Compound; Symmetry; Theory; Result
CaMnHf₂Se₆; P3̄1m; ML-hybrid DFT (HSE06); ε_inf 7.24
Tl₂GeS₃; P1̄; ML-DFT (r2SCAN); r2SCAN electronic dielectric constant 6.67
Ag₂In₂SnS₆; C2/m; ML-hybrid DFT (HSE06); ε_inf 6.74
Ni₂SiO₄; Fd3̄m; ML-r2SCAN+U and HSE06; ε_inf 3.79